## HfZr2V5O12 (space group R-3)
ML-r²SCAN+U results
estimated least direct gap slope with log volume: 0.90 eV

## orthorhombic Ni-Ru-Zn compound Ni$_{6}$RuZn (space group Pmmm, No. 47)
ML-DFT-r2SCAN results
interband ε2 (0.5 eV): 104

## junction between In$_{0.75}$Al$_{0.1875}$Ga$_{0.0625}$As and In$_{0.5}$Al$_{0.5}$As$_{0.625}$Sb$_{0.375}$, coherently strained to (110)-oriented Al$_{0.1875}$Ga$_{0.8125}$Sb
ML-HSE06 + SOC results
estimated second layer's gap: 0.87 eV

## cubic niobium arsenide (NbAs) (space group Fm$\bar{3}$m, No. 225)
ML-DFT-r2SCAN results
interband ε2 (0.75 eV): 33.5